Estimates for ideal, clean interfaces

| Compound | Method | Remark | Result |
|---|---|---|---|
| rhombohedral Sr3V2O8(01-12)/cubic K2Pt(110) interface | ML-r²SCAN+rVV10 | - | work per unit area to separate the interface into two free surfaces 1.01 J/m2 |
| rhombohedral B6O(10-11)/orthorhombic Bi2TeO6(110) interface | ML-r²SCAN+rVV10 | - | work per unit area to separate the interface into two free surfaces 2.95 J/m2 |
| hexagonal NbB2(10-11)/cubic VN(100) interface | ML-r²SCAN+rVV10 | - | work per unit area to separate the interface into two free surfaces 2.04 J/m2 |
| cubic Au(111)/cubic Mo(110) interface | ML-r²SCAN+rVV10 | - | work per unit area to separate the interface into two free surfaces 3.93 J/m2 |
| CoAl(110) in contact with Na2O(110) (antifluorite structure) | ML-r²SCAN+rVV10 | this method failed a lab check: a work of adhesion's change between two substrates | reversible work per unit area to separate the interface into two free surfaces 1.27 J/m2 |
| hexagonal Nb3S4(10-10)/4H SiC(10-10) interface | ML-r²SCAN+rVV10 | this method failed a lab check: work of separation | work per unit area to separate the interface into two free surfaces 1.94 J/m2 |
| orthorhombic SrRuO3(010)/cubic Ir3Ge7(100) interface | ML-r²SCAN+rVV10 | - | work per unit area to separate the interface into two free surfaces 1.73 J/m2 |
| orthorhombic PtSi(101)/cubic Co2MnSn(111) interface | ML-r²SCAN+rVV10 | - | work per unit area to separate the interface into two free surfaces 3.8 J/m2 |
| I4/mcm Zr2Si(101) on P63/mmc PtSb(10-11) | ML-r²SCAN+rVV10 | - | work per unit area to separate the interface into two free surfaces 3.39 J/m2 |
| Pnma PtGe(001) on Cmcm YSi(111) | ML-r²SCAN+rVV10 | - | work per unit area to separate the interface into two free surfaces 2.21 J/m2 |
| trigonal PtTe2(0001)/orthorhombic ZrGe(001) interface | ML-r²SCAN+rVV10 | - | work per unit area to separate the interface into two free surfaces 1.3 J/m2 |
| cubic TmIn3(110)/cubic Rh(100) interface | ML-r²SCAN+rVV10 | - | work per unit area to separate the interface into two free surfaces 3.74 J/m2 |
| hexagonal WN(0001)/cubic TmAu(111) interface | ML-r²SCAN+rVV10 | - | work per unit area to separate the interface into two free surfaces 4.57 J/m2 |
| trigonal HfTe2(0001)/cubic PdGa(100) interface | ML-r²SCAN+rVV10 | - | work per unit area to separate the interface into two free surfaces 0.76 J/m2 |
| Fd-3m Bi2Ru2O7(110) on F-43m BeTe(110) | ML-r²SCAN+rVV10 | this method failed a lab check: work of separation | work per unit area to separate the interface into two free surfaces 1.4 J/m2 |
| cubic HfMo2(111)/hexagonal BeO(0001)B interface | ML-r²SCAN+rVV10 | this method failed a lab check: work of separation | work per unit area to separate the interface into two free surfaces 2.92 J/m2 |
| cubic Pd(100)/cubic YIr2(111) interface | ML-r²SCAN+rVV10 | - | work per unit area to separate the interface into two free surfaces 4.23 J/m2 |
| tetragonal AgAlS2(101)/monoclinic Ag2ZnSiS4(010) interface | ML-r²SCAN+rVV10 | - | work per unit area to separate the interface into two free surfaces 0.46 J/m2 |
| cubic ZnSe(110)/tetragonal Cu2CdSnTe4(101) interface | ML-r²SCAN+rVV10 | - | work per unit area to separate the interface into two free surfaces 0.29 J/m2 |
| Cu3Au(111) in contact with HfO2(001) (tetragonal zirconia structure) | ML-r²SCAN+rVV10 | this method failed a lab check: a work of adhesion's change between two substrates | reversible work per unit area to separate the interface into two free surfaces 0.82 J/m2 |
| I-43m Pd16S7(110) on Im-3m Ir3Ge7(110) | ML-r²SCAN+rVV10 | - | work per unit area to separate the interface into two free surfaces 2.89 J/m2 |
| tetragonal In(001)/cubic Rb2Se(110) interface | ML-r²SCAN+rVV10 | this method failed a lab check: work of separation | work per unit area to separate the interface into two free surfaces 0.56 J/m2 |
| orthorhombic ZrGe2(001)/tetragonal Mo2B(101) interface | ML-r²SCAN+rVV10 | - | work per unit area to separate the interface into two free surfaces 3.45 J/m2 |
| Al(111) in contact with SiC(110) (zinc blende structure) | ML-r²SCAN+rVV10 | this method failed its lab check | reversible work per unit area to separate the interface into two free surfaces 2.59 J/m2 |